Surrogate-model predictions

[ML-estimated HSE06] monoclinic HfO2, nearest-neighbour configuration of substitutional W on the Hf site and the Na-on-Hf substitution: binding energy (positive if they attract) (Fermi level at the host's own trapped hole's level) = -0.32 eV
[estimated HSE06] InGaZnO4 (space group P2/m), Li on In's site next to Mg on Ga's site, an ordered alloy: fixed-charge binding energy (q = -3) = -0.67 eV